Crystal & Space group & Method & Result \\
\hline
tetragonal TiIn2CoMo2 intermetallic & I4/mmm, no. 139 & ML-r2SCAN & plasmonic quality −ε1/ε2 at 633 nm 0.00 \\
rhombohedral Y4ScRu2Zn intermetallic & R-3m, no. 166 & ML-r2SCAN & interband ε2 (1.25 eV) 24.0 \\
tetragonal Ba4V4C9N3 & I4mm, no. 107 & ML-r2SCAN & spin polarisation of current 3 % \\
C2/m Ca3V2O8 (11-2) covered by Pnma IrSi (010) & - & ML-r²SCAN+rVV10 & interface dipole 1.13 eV \\
BaSrCa2As2O & I4mm & ML-r²SCAN+rVV10 and r²SCAN & largest longitudinal g 72 mV m/N \\
orthorhombic TlMoO(GdO4) & P212121, no. 19 & ML-r²SCAN+U & distance to the next conduction band of its spin 0.00 eV \\
PbFCl-type NdSF & - & ML-r²SCAN shifted to the HSE06 gap & birefringence at 589 nm 0.208 \\
monoclinic Si11H13F3O7 & P21, no. 4 & ML-r²SCAN+rVV10 & cohesive energy 4.39 eV/atom \\
trigonal ZrTi8Al3Si4C4 & P-3m1, no. 164 & ML-r2SCAN & lowest plasma frequency 1.85 eV \\
orthorhombic Sb2O5 & Cmcm, no. 63 & ML-r2SCAN & hole Frohlich coupling 4.1 \\
rhombohedral Sr4MgRe2O12 (strontium magnesium rhenium oxide) & R3m, no. 160 & ML-r²SCAN shifted to the HSE06 gap & onset of direct absorption at 1 per μm 3.44 eV \\
P-3m1 Sb2Te (0001) covered by P63/mmc Ti2AlC (0001) & - & ML-r²SCAN+rVV10 & contact potential 0.45 eV \\
tetragonal CsGaSe2 (cesium gallium selenide) & P-4m2, no. 115 & ML-r²SCAN+rVV10 shifted to the HSE06 gap & efficiency of an ideal solar cell 0.5 μm thick by direct absorption 9.8 % \\
triclinic Sm2Cu(SO4)2(TeO3)2 & P-1, no. 2 & ML-r2SCAN & hole density of states mass 14.0 m_e \\
trigonal Ba5Ir3F (barium iridium fluoride) & P3m1, no. 156 & ML-r2SCAN & cohesive energy with spin-orbit coupling 4.18 eV/atom \\
monoclinic Sr2ZrPdCu2Ga3 & P21/m, no. 11 & ML-r2SCAN & interband ε2 (0.5 eV) 65 \\